YFeAl₁₁ [No. 12] by ML-r2SCAN → ħω_p (max) 4.61 eV